A fitted model's guesses for known or invented materials.

| Compound | Space group | Functional | Plasma frequency ω_p [eV] |
|---|---|---|---|
| Sc2CrMn3 | P6_3/mmc, #194 | ML-r2SCAN | 1.88 |
| TiNbGe2Sb2 | P4mm, #99 | ML-r2SCAN | 2.91 |
| Sr2InAl | Amm2 | ML-r2SCAN | 3.16 |
| CaCuSnS2 | Pm, #6 | ML-r2SCAN | 3.25 |
| Nb5Rh6Al | Immm, #71 | ML-r2SCAN | 3.63 |
| TiMn7Ni8As8 | F-43m, #216 | ML-r2SCAN | 2.84 |
| Ag16HfAl12 | R3m, #160 | ML-r2SCAN | 4.04 |
| SiAuIn2 | P4/mmm | ML-r2SCAN | 7.86 |
| Mn2Ir3Pt2 | I4/mmm | ML-r2SCAN | 4.14 |
| HfZr4Tl2C4 | P-3m1, #164 | ML-r2SCAN | 3.56 |
| Fe6Cr5In | Immm, #71 | ML-r2SCAN | 2.51 |
| Ba3Rh2Zn2 | C2/m, #12 | ML-r2SCAN | 2.55 |